Estimated by a model fitted to DFT

| formula | space group | system | theory | remark | result |
|---|---|---|---|---|---|
| HfZrO4 | Pc | Cr migration by the interstitial mechanism, ordered ferroelectric, charge +2 | surrogate r²SCAN | - | migration barrier 2.33 eV |
| wurtzite GaN | - | diffusion of the W_Ga-v_Ga complex, charge state -3 | surrogate r²SCAN | - | migration barrier 2.51 eV |
| 4H-SiC | P63mc | K on Si's site next to O on C's site | ML-HSE | - | association energy for K_Si⁰ + O_C²⁺ → (K_Si–O_C)²⁺ (> 0 is attractive) 2.63 eV |
| α-Al₂O₃ | R3̄c, #167 | lithium replacing aluminum paired with tantalum replacing aluminum | estimated HSE | shallow levels aren't counted | (2+/1+) thermodynamic transition level above the valence band edge 0.48 eV |